a-SiO₂/a-HfO₂ heterostructure with a ternary oxide interlayer of 50 cation% La and 50 cation% Th | ML-r2SCAN (remark: a learned potential made the glass; this method failed a lab check; the HfO2 is largely crystalline) | threshold voltage shift: -0.515 V
amorphous SiO2/HfO2 with an oxide layer of 50% Al and 50% Pa | ML-r2SCAN (remark: a learned potential made the glass; this method failed a lab check; the HfO2 is largely crystalline) | threshold voltage shift: -0.006 V
a-SiO₂/a-HfO₂ heterostructure with a ternary oxide interlayer of 75 cation% Gd and 25 cation% Ag | ML-r2SCAN (remark: a learned potential made the glass; this method failed a lab check; the HfO2 is largely crystalline) | threshold voltage shift: -0.717 V
a-SiO₂/a-HfO₂ heterostructure with a ternary oxide interlayer of 75 cation% Gd and 25 cation% La | ML-r2SCAN (remark: a learned potential made the glass; this method failed a lab check; the HfO2 is largely crystalline) | threshold voltage shift: -0.506 V
amorphous SiO2/HfO2 with an oxide layer of 75% Ga and 25% Mo | ML-r2SCAN (remark: a learned potential made the glass; this method failed a lab check; the HfO2 is largely crystalline) | threshold voltage shift: 0.092 V
a-SiO₂/a-HfO₂ heterostructure with a ternary oxide interlayer of 75 cation% Ga and 25 cation% Rb | ML-r2SCAN (remark: a learned potential made the glass; this method failed a lab check; the HfO2 is largely crystalline) | threshold voltage shift: -0.564 V
amorphous SiO₂/HfO₂ gate stack with 3.6×10¹⁴ cations/cm² in its 50% Ce–50% Yb oxide dipole layer | ML-r2SCAN (remark: a learned potential made the glass; this method failed a lab check; the HfO2 is largely crystalline) | threshold voltage shift: -0.345 V
a-SiO₂/a-HfO₂ heterostructure with a ternary oxide interlayer of 50 cation% Na and 50 cation% Ho | ML-r2SCAN (remark: a learned potential made the glass; this method failed a lab check; the HfO2 is largely crystalline) | threshold voltage shift: -1.061 V